Machine-learning estimates, not calculations

crystal, functional, remark, interfacial work of separation [J m⁻²]
F-43m ZnS(100) on Fm-3m K2Pt(110), ML-r2SCAN+rVV10, -, 0.86
P63/mmc YSF(0001) on Pnma YF3(101), ML-r2SCAN+rVV10, -, 1.07
orthorhombic YFeO₃ (100) covered by orthorhombic Na₂PtO₂ (011), ML-r2SCAN+rVV10, -, 1.32
cubic Ag (100) covered by tetragonal TiAlN₂ (110) [rock salt (100)], ML-r2SCAN+rVV10, -, 1.37
tetragonal NdOBr (001) covered by tetragonal Sn (101), ML-r2SCAN+rVV10, this method failed a lab check: work of separation, 0.25
orthorhombic NaMgF₃ (010) covered by orthorhombic Na₃AgO₂ (001), ML-r2SCAN+rVV10, -, 1.01
interface between Cu (111) and ReO₃ (110) (rhenium trioxide structure), ML-r2SCAN+rVV10, "this method has passed no lab check, and failed one on pairs that react", 0.88
tetragonal BaHI (001) covered by hexagonal Er (101̄1), ML-r2SCAN+rVV10, this method failed a lab check: work of separation, 0.6
cubic NiSi₂ (111) covered by hexagonal AlTi₄N₃ (0001), ML-r2SCAN+rVV10, -, 4.18
rhombohedral NaBiO₃ (0001) covered by hexagonal MgMoN₂ (0001), ML-r2SCAN+rVV10, -, 3.98
cubic GaP (100) covered by trigonal Ni₂In₃ (0001), ML-r2SCAN+rVV10, this method failed a lab check: work of separation, 1.6
interface between Au (001) and C-terminated Ti₃AlC (001) (antiperovskite structure), ML-r2SCAN+rVV10, "this method has passed no lab check, and failed one on pairs that react", 2.75
I-42d MgSiAs2(101) on Fm-3m LiI(100), ML-r2SCAN+rVV10, -, 0.26
monoclinic AlNbO₄ (110) covered by tetragonal IrO₂ (110), ML-r2SCAN+rVV10, this method failed a lab check: work of separation, 1.49
hexagonal AgAlO₂ (101̄0) covered by cubic UO₃ (110), ML-r2SCAN+rVV10, -, 0.6
Cmcm Pd3S(001) on Im-3m W(100), ML-r2SCAN+rVV10, -, 4.42
interface between Be (0001) and SiO₂ (001) (α-cristobalite structure), ML-r2SCAN+rVV10, this method failed a lab check: a work of adhesion's change between two substrates, 1.8
Pm-3m HfRu(100) on P-3m1 BaMg2Bi2(0001), ML-r2SCAN+rVV10, this method failed a lab check: work of separation, 2.42
trigonal SiO₂ (101̄1) covered by cubic LaSn₃ (110), ML-r2SCAN+rVV10, this method failed a lab check: work of separation, 2.29
cubic ScPd₃ (110) covered by hexagonal Hf (0001), ML-r2SCAN+rVV10, -, 4.74
cubic Be₂C (111) covered by orthorhombic Ag₂BaSnSe₄ (010), ML-r2SCAN+rVV10, -, 0.38
monoclinic ScNbO₄ (010) covered by orthorhombic Na₂PtO₂ (011), ML-r2SCAN+rVV10, -, 0.96
cubic Ag₂MoO₄ (110) covered by cubic Ir (110), ML-r2SCAN+rVV10, this method failed a lab check: work of separation, 2.28
Fm-3m Co2MnAl(111) on P63/mmc Nb2GaC(0001), ML-r2SCAN+rVV10, -, 4.89